Estimated by a model fitted to DFT

{"formula": "zircon (ZrSiO4)", "case": "nearest-neighbour pair of an empty O lattice site and the Na_Si substitutional defect", "xc": "ML-predicted HSE06", "remark": "shallow levels aren't counted", "-1/-2 charge-state transition energy above the VBM [eV]": 5.46}
{"formula": "α-quartz SiO2", "case": "Sb on Si's site next to a vacancy of Si", "xc": "surrogate HSE06", "binding energy for all-neutral constituents [eV]": 3.87}
{"formula": "4H-SiC", "case": "Co on interstitial sites [+1]", "xc": "surrogate r2SCAN", "migration barrier [eV]": 2.23}
{"formula": "monoclinic ZrO2", "case": "Nb_Zr substitutional defect as a nearest neighbour of Nb occupying one Zr site", "xc": "surrogate HSE06", "remark": "shallow levels aren't counted", "thermodynamic +1/0 level above the valence band [eV]": 3.78}
{"formula": "bixbyite In2O3", "case": "extra, interstitial oxygen atom beside fluorine in place of one oxygen atom", "xc": "ML-estimated HSE06", "binding energy with the Fermi level at the conduction band's bottom [eV]": 1.88}
{"formula": "InGaZnO4", "sg": "P2/m", "case": "Be occupying one Zn site directly beside Be at a site normally held by Ga, an ordered alloy", "xc": "surrogate HSE06", "remark": "shallow levels aren't counted", "ε(0/-1) above the valence band maximum [eV]": 0.89}
{"formula": "ZnO", "case": "Te_O + V_O complex, q = 0, wurtzite", "xc": "ML-estimated r2SCAN", "migration barrier [eV]": 2.87}
{"formula": "zinc-blende ZnS", "case": "P_S substitution next to a missing Zn atom", "xc": "surrogate HSE06", "charge-conserving binding energy for P_S(+1) + v_Zn(0) → P_S–v_Zn(+1) [eV]": 2}
{"formula": "zinc-blende BAs", "case": "nearest-neighbor pair of Si on the As site and Nb on the B site", "xc": "ML-predicted HSE06", "binding energy with the Fermi level at the valence band's top [eV]": 1.23}
{"formula": "fluorite CaF2", "case": "substitutional Cl on the F site adjacent to Ga substituting for Ca", "xc": "ML-estimated HSE06", "binding energy at E_F = mid-gap [eV]": 1.16}
{"formula": "β-Ga2O3", "case": "Se-on-O substitution adjacent to one Mo atom in place of a host Ga atom", "xc": "ML-HSE06", "binding energy (attraction positive) for Mo_Ga(+3) + Se_O(+2) → Mo_Ga–Se_O(+5) [eV]": -1.45}
{"formula": "bulk hexagonal BN", "case": "Al-on-B substitution in the first coordination shell of the Ga-on-N substitution", "xc": "ML-HSE06", "remark": "shallow levels aren't counted", "thermodynamic charge transition level (+4/+3) from the valence band [eV]": 0.14}
{"formula": "C", "sg": "Fd-3m", "case": "complex of S in place of one C atom and interstitial Cr", "xc": "ML-estimated HSE06", "remark": "shallow levels aren't counted", "energy of the +3/+2 transition above the valence band top [eV]": 0.39}
{"formula": "AlAs", "case": "Ru(i) [+1], zinc-blende", "xc": "ML-HSE06", "migration energy [eV]": 0.89}
{"formula": "HfZrO4", "sg": "Pc", "case": "complex of a La atom occupying a Hf site and an O atom at an interstitial site, an ordered alloy", "xc": "ML-HSE06", "remark": "shallow levels aren't counted", "+2/+1 level, VBM-referenced [eV]": 0.65}
{"formula": "Y2O3", "sg": "Ia-3", "case": "vacancy-mediated As diffusion, bixbyite, on O's site, paired with a vacancy of O, charge -1", "xc": "surrogate HSE06", "long-range migration barrier [eV]": 3.01}
{"formula": "zinc-blende GaSb", "sg": "F-43m", "case": "single W atom replacing Ga in the first coordination shell of an interstitial H atom", "xc": "ML-predicted HSE06", "remark": "shallow levels aren't counted", "transition level below conduction band (+2/0) [eV]": 0.63}
{"formula": "rock-salt TiC", "case": "In_Ti + V_Ti complex", "xc": "ML-r2SCAN", "long-range migration barrier [eV]": 5.39}
{"formula": "TiO2", "sg": "I41/amd", "case": "Ta hopping via vacancies, anatase, on Ti's site, paired with a vacancy of Ti, charge -3", "xc": "surrogate HSE06", "hopping barrier for long-range diffusion [eV]": 2.87}
{"formula": "HfSiO4", "sg": "I41/amd", "case": "Sc_Hf-V_Hf pair", "xc": "ML-estimated HSE06", "remark": "shallow levels aren't counted", "-1/-3 ionization level above the VBM [eV]": 2.02}
{"formula": "rhombohedral YOF", "case": "Pd in interstitial configuration, q = 0", "xc": "ML-estimated r2SCAN", "migration barrier [eV]": 1.2}
{"formula": "zinc-blende SiGe", "sg": "F-43m", "case": "oxygen atom occupying a germanium site paired with a silicon vacancy, an ordered alloy", "xc": "ML-HSE06", "binding energy (positive if they attract) (O_Ge(0) + v_Si(-1) → O_Ge–v_Si(-1)) [eV]": 2.55}
{"formula": "bulk 2H-WS2", "case": "+1 state of diffusing Cl interstitials", "xc": "ML-estimated r2SCAN", "migration barrier [eV]": 0.61}
{"formula": "θ-Al2O3", "case": "nearest-neighbour configuration of one Mg atom in place of a host Al atom and I on the O sublattice", "xc": "ML-HSE06", "remark": "shallow levels aren't counted", "thermodynamic +2/+1 level above the valence band [eV]": 0.5}